Estimates, from a fitted model

# ML-estimated band gap [eV]; ML-estimated total thermal conductivity [W/m·K]
Rb2SeI6: 1.27 0.458
GaSr2SbO6: 4.03 4.33
SnBiBrO2: 2.16 1.03
K0.75Rb0.25AlS2: 4.25 1.46
H4FeN2C5O5: 3.16 2.58
Na3OBr0.7I0.3: 3.18 1.65
Ag3Co1.9Fe0.1SbO6: 1.73 2.47
Cu2GeSe0.4S2.6: 1.53 1.32
P6_3 CrCl3O9: 2.92 1.88
Ag2FeGeO4: 1.85 1.44
NaInS1.68Se0.32: 2.85 1.25
CaB12(Ag5O12)2: 3.16 1.92
Al0.135Ga0.3577Pd0.0073In0.5P: 2.02 7.7
SnAg2As2Se6: 1.27 0.416
Cu2CdGe0.67Sn0.33O4: 1.72 2.42
BaMg4Ge2.96Sn0.04: 0.63 2.30
Li0.5Zn0.9Ge1.5Ga0.1N3: 3.30 13.2
Ge2Sb2S4Se: 1.51 0.85
Ag3SiTe2: 1.11 0.356
EuH2ClO2: 3.40 3.46
V2Y2IO9: 3.12 3.10
ZnEu3Se2Cl4: 2.60 1.13
Imm2 Cu2Ge0.94In0.06S3: 1.64 1.91
Co3Ga4Sr4P6O28: 3.65 2.10